Surrogate-model predictions for possibly hypothetical materials (not calculations).

## Pd5Se2N3 (R-3m), (0001) surface
ML-r2SCAN meta-GGA results
surface formation energy: 0.53 J m⁻²

## amorphous B51N40H9 at 3.070 g/cm³
ML-r2SCAN+rVV10 results
remark: a learned potential made the glass
elastic modulus: 554 GPa

## ZnScPO8S (No. 119)
ML-HSE06 hybrid DFT results
estimated bandgap energy: 6.26 eV

## SnZn2GeAs2P2 (No. 5)
ML-r2SCAN+rVV10 results
effective mass of electrons: 0.094 m_0

## amorphous Si28La10.9O38.5N22.6
ML-HSE06 hybrid DFT results
remark: a learned potential made the glass
estimated band gap (tail states included): 4.35 eV

## amorphous Al59Na21Nb17Ca3 oxide
ML-r2SCAN+rVV10 results
remark: a learned potential made the glass
formation energy: -3.01 eV/atom

## HfNi2Ga/GaN(0001) metal-semiconductor junction
ML-r2SCAN meta-GGA results
interfacial energy per unit area (γ_int): 1.00 J m⁻²

## GeTa6C3S6 (No. 12)
ML-r2SCAN meta-GGA results
shear modulus: 56 GPa